Within ML-r²SCAN+rVV10, the 1L BiOCl/CuZn(110) interface is found to have a unrelaxed work of separation of 0.29 J/m².
Within ML-r²SCAN+rVV10, monolayer h-BN on Nb(110) is found to have a unrelaxed work of separation of 1.01 J/m².
Within ML-r²SCAN+rVV10, the 1L PtS2/PtTe interface is found to have a unrelaxed work of separation of 0.34 J/m².
monolayer MoSSe (Se side down) on HfSiS was studied in ML-r²SCAN+rVV10, where its unrelaxed work of separation equals 0.30 J/m².
the 1L MoSe2/ZrTe2 interface was studied in ML-r²SCAN+rVV10, where its unrelaxed work of separation equals 0.27 J/m².
the 1L PtS2/Zn(10-10) interface was studied in ML-r²SCAN+rVV10, where its unrelaxed work of separation equals 0.51 J/m².
Within ML-r²SCAN+rVV10, monolayer WSSe (S side down) on Pd(111) is found to have a unrelaxed work of separation of 1.32 J/m².
the 1L GeSe/Pt(100) interface was studied in ML-r²SCAN+rVV10, where its unrelaxed work of separation equals 3.01 J/m².
monolayer WSSe (Se side down) on Ru(0001) was studied in ML-r²SCAN+rVV10, where its unrelaxed work of separation equals 1.27 J/m².
Within ML-r²SCAN+rVV10, the 1L SnSe2/TiN(100) interface is found to have a unrelaxed work of separation of 1.16 J/m².
Within ML-r²SCAN+rVV10, the 1L arsenene/TaN(100) interface is found to have a unrelaxed work of separation of 2.26 J/m².
Within ML-r²SCAN+rVV10, the 1L α-In2Se3 (tetrahedral In down)/Co(10-10) interface is found to have a unrelaxed work of separation of 3.02 J/m².
the 1L BiOI/VSe2 interface was studied in ML-r²SCAN+rVV10, where its unrelaxed work of separation equals 0.25 J/m².
Within ML-r²SCAN+rVV10, the 1L α-In2Se3 (octahedral In down)/Y(0001) interface is found to have a unrelaxed work of separation of 6.05 J/m².
Within ML-r²SCAN+rVV10, the 1L WS2/IrO2(110) interface is found to have a unrelaxed work of separation of 0.55 J/m².
Within ML-r²SCAN+rVV10, the 1L PdS2/TiN(110) interface is found to have a unrelaxed work of separation of 2.48 J/m².
Within ML-r²SCAN+rVV10, monolayer HfS2 on Cd(0001) is found to have a unrelaxed work of separation of 0.52 J/m².
Within ML-r²SCAN+rVV10, the 1L SnS/1T-TaSe2 interface is found to have a unrelaxed work of separation of 0.36 J/m².
the 1L Bi2Te3/ZrSiTe interface was studied in ML-r²SCAN+rVV10, where its unrelaxed work of separation equals 0.27 J/m².
the 1L SnSe/RuAl(110) interface was studied in ML-r²SCAN+rVV10, where its unrelaxed work of separation equals 2.73 J/m².
Within ML-r²SCAN+rVV10, the 1L SnS2/AuAl2(111) interface is found to have a unrelaxed work of separation of 3.06 J/m².
Within ML-r²SCAN+rVV10, the 1L PbI2/VSe2 interface is found to have a unrelaxed work of separation of 0.20 J/m².
Within ML-r²SCAN+rVV10, the 1L MoS2/Rh(110) interface is found to have a unrelaxed work of separation of 1.90 J/m².
the 1L phosphorene/Ru(11-20) interface was studied in ML-r²SCAN+rVV10, where its unrelaxed work of separation equals 6.09 J/m².